A fitted model's guesses for real and hypothetical materials (not first-principles results):

We ran ML-DFT (r2SCAN) on the CrAsSe(201) surface (P2<sub>1</sub>3, no. 198) and found that its surface energy is 0.99 J/m2.
When the TiSb<sub>2</sub>O<sub>7</sub>(110) surface (C2/c, no. 15) is calculated with ML-DFT (r2SCAN), the surface energy is 1.08 J/m2.
We ran ML-DFT (r2SCAN) on the (010) surface of Sr2Zr3Ti3C4N4 (P-1) and found that its surface energy is 1.04 J/m2.
We ran ML-DFT (r2SCAN) on the (112) surface of Cu3FeO4 (I-42m) and found that its surface energy is 0.79 J/m2.
We ran ML-r2SCAN+rVV10 on the C<sub>16</sub>H<sub>10</sub>FNOS(001) surface (P-1, no. 2) and found that its surface energy is 0.11 J/m2.
When the (331) surface of copper chromium sulfide Cu<sub>12</sub>Cr<sub>3</sub>S<sub>8</sub> (Fm-3m, no. 225) is calculated with ML-DFT (r2SCAN), the surface energy is 0.49 J/m2.
When the (01-18) surface of Sn5Te4 (R-3m) is calculated with ML-r2SCAN+rVV10, the surface energy is 0.37 J/m2.
We ran ML-DFT (r2SCAN) on the (321) surface of Li2NiB (I-4) and found that its surface energy is 0.85 J/m2.